Estimates for ideal, clean interfaces

When the Sr-ended orthorhombic perovskite-structured SrSnO3 (010)/Ir (111) interface is calculated with ML-estimated r2SCAN+rVV10 (remark: this method failed a lab check: a work of adhesion's change between two substrates), the interface separation energy is 0.98 J m-2. When a cubic TaIr3 (100)/tetragonal Hf2Si (211) stack is calculated with ML-estimated r2SCAN+rVV10, the work of separation per unit area is 5.66 J m-2. We ran ML-estimated r2SCAN+rVV10 on R-3m Bi2Te2S(0001) on Fddd RuGa2(001) and found that its work of separation per unit area is 0.84 J m-2. When a tetragonal Bi2OS2 (001)/tetragonal Si3Ge (210) [diamond structure (310)] stack is calculated with ML-estimated r2SCAN+rVV10, the work of separation per unit area is 0.79 J m-2. When a tetragonal Pd4S (110)/tetragonal TiSb2 (101) stack is calculated with ML-estimated r2SCAN+rVV10, the work of separation per unit area is 3.12 J m-2. We ran ML-estimated r2SCAN+rVV10 on a WC-type ZrTe (10-10)/cubic BP (110) stack (remark: this method failed a lab check: work of separation) and found that its work of separation per unit area is 0.33 J m-2. We ran ML-estimated r2SCAN+rVV10 on a fcc Ag (111)/rutile CoF2 (101) stack (remark: this method failed a lab check: work of separation) and found that its work of separation per unit area is 0.66 J m-2. When a tetragonal Sn (100)/orthorhombic Sr3P4 (110) stack is calculated with ML-estimated r2SCAN+rVV10 (remark: this method failed a lab check: work of separation), the work of separation per unit area is 0.76 J m-2. We ran ML-estimated r2SCAN+rVV10 on P4/mmm FePd(101) on Pm-3m Ca3PN(110) (remark: this method failed a lab check: work of separation) and found that its work of separation per unit area is 1.34 J m-2. We ran ML-estimated r2SCAN+rVV10 on a hexagonal BaNiO3 (11-20)/monoclinic MgWO4 (010) stack and found that its work of separation per unit area is 1.16 J m-2. When a cubic TaIr3 (100)/cubic ZnS (110) stack is calculated with ML-estimated r2SCAN+rVV10 (remark: this method failed a lab check: work of separation), the work of separation per unit area is 2.36 J m-2. When a trigonal PtSe2 (0001)/rhombohedral Ca2AsI (10-11) stack is calculated with ML-estimated r2SCAN+rVV10 (remark: this method failed a lab check: work of separation), the work of separation per unit area is 0.38 J m-2. When a rhombohedral LaCuO3 (11-20)/fcc Rh (110) stack is calculated with ML-estimated r2SCAN+rVV10, the work of separation per unit area is 2.97 J m-2. When a cubic LaAlO3 (110)/cubic FeS2 (100) stack is calculated with ML-estimated r2SCAN+rVV10, the work of separation per unit area is 0.99 J m-2. We ran ML-estimated r2SCAN+rVV10 on a cubic Fe (110)/tetragonal Ti4O5 (100) stack and found that its work of separation per unit area is 3.48 J m-2. We ran ML-estimated r2SCAN+rVV10 on Fm-3m Co2MnGe(100) on Pm-3m ZrIr3(111) and found that its work of separation per unit area is 4.86 J m-2. We ran ML-estimated r2SCAN+rVV10 on a trigonal Ti2O (0001)/tetragonal HgCdTe2 (100) [zincblende (110)] stack (remark: this method failed a lab check: work of separation) and found that its work of separation per unit area is 2.4 J m-2. We ran ML-estimated r2SCAN+rVV10 on a wolframite NiWO4 (120)/cubic ZnSe (110) stack and found that its work of separation per unit area is 0.43 J m-2. When an orthorhombic MgSiN2 (010)/X1-La2SiO5 (100) stack is calculated with ML-estimated r2SCAN+rVV10, the work of separation per unit area is 1.5 J m-2. We ran ML-estimated r2SCAN+rVV10 on Pm-3n Nb3Te(100) on I41md NbP(001) and found that its work of separation per unit area is 4.15 J m-2. We ran ML-estimated r2SCAN+rVV10 on a trigonal La2O2S (01-11)/trigonal Cs2PtC2 (10-10) stack and found that its work of separation per unit area is 0.26 J m-2. We ran ML-estimated r2SCAN+rVV10 on a cubic Sc3InN (110)/rutile RuO2 (110) stack and found that its work of separation per unit area is 4.39 J m-2. When R-3m Pt2Te3(0001) on Pnma ZrPtGe(001) is calculated with ML-estimated r2SCAN+rVV10, the work of separation per unit area is 1.41 J m-2. We ran ML-estimated r2SCAN+rVV10 on F-43m LiZnN(110) on Imma Zn2SnO4(010) [spinel (110)] and found that its work of separation per unit area is 2.42 J m-2. When P63/mmc Ru(0001) on Cmc21 Y3GaO6(110) is calculated with ML-estimated r2SCAN+rVV10 (remark: this method failed a lab check: work of separation), the work of separation per unit area is 1.23 J m-2. When an orthorhombic YSi (010)/AlB2-type YbSi2 (10-11) stack is calculated with ML-estimated r2SCAN+rVV10, the work of separation per unit area is 1.8 J m-2. We ran ML-estimated r2SCAN+rVV10 on Cmcm Y3Ge4(001) on P-31m Ta2N(10-10) and found that its work of separation per unit area is 3.18 J m-2. We ran ML-estimated r2SCAN+rVV10 on a C15 YPt2 (100)/rhombohedral SrCeN2 (10-14) stack (remark: this method failed a lab check: work of separation) and found that its work of separation per unit area is 2.15 J m-2. We ran ML-estimated r2SCAN+rVV10 on a monoclinic Ni5Ge3 (100)/orthorhombic AuSn4 (010) stack and found that its work of separation per unit area is 2.36 J m-2. When a trigonal Ti2O (10-10)/hexagonal NbN (10-10) stack is calculated with ML-estimated r2SCAN+rVV10, the work of separation per unit area is 4.48 J m-2. We ran ML-estimated r2SCAN+rVV10 on P63/mmc AuSn(0001) on P63/mmc WSe2(0001) (remark: this method failed a lab check: work of separation) and found that its work of separation per unit area is 0.49 J m-2. When the wolframite-structured InTaO4 (−111)/CuZn (110) interface is calculated with ML-estimated r2SCAN+rVV10 (remark: this method failed a lab check: a work of adhesion's change between two substrates), the interface separation energy is 1.06 J m-2.